Compound  Theory  Specific interfacial energy [J/m2]
diamond(100) covered by RhGe  ML-r2SCAN meta-GGA  4.2